Estimated by a model fitted to DFT

[estimated r²SCAN+rVV10] orthorhombic Nb₃B₄ (001)/cubic CeO₂ (111) (remark: this method failed a lab check: work of separation): work of separation = 3.08 J/m²
[estimated r²SCAN+rVV10] rhombohedral RbSmS₂ (101̄1)/trigonal HfS₂ (0001): work of separation = 0.24 J/m²
[estimated r²SCAN+rVV10] tetragonal Ta₂Si (211)/tetragonal Hf₃Si₂ (100): work of separation = 3.81 J/m²
[estimated r²SCAN+rVV10] rhombohedral InF₃ (101̄1)/trigonal MgBr₂ (0001): work of separation = 0.2 J/m²
[estimated r²SCAN+rVV10] Sr-terminated SrSnO₃ (010)/La (111) interface (remark: this method failed a lab check: a work of adhesion's change between two substrates): work of separation = 1.44 J/m²
[estimated r²SCAN+rVV10] cubic YPt₃ (110)/perovskite LaLuO₃ (100) (remark: this method failed a lab check: work of separation): work of separation = 2.34 J/m²
[estimated r²SCAN+rVV10] cubic ZrRu (111)/cubic TiC (100): work of separation = 3.11 J/m²
[estimated r²SCAN+rVV10] cubic TaN (100)/cubic Mo₃Ga (100): work of separation = 3.42 J/m²
[estimated r²SCAN+rVV10] orthorhombic IrGe (011)/fcc Pd (100): work of separation = 3.3 J/m²
[estimated r²SCAN+rVV10] MoO₂ (100)/Pt₃Sn (111) interface (remark: this method has passed no lab check, and failed one on pairs that react): work of separation = 1.68 J/m²
[estimated r²SCAN+rVV10] hexagonal ZrB₂ (0001)/cubic CoAl₂O₄ (111) (remark: this method failed a lab check: work of separation): work of separation = 2.54 J/m²
[estimated r²SCAN+rVV10] cubic Sc₄C₃ (100)/cubic BeSe (100): work of separation = 2.41 J/m²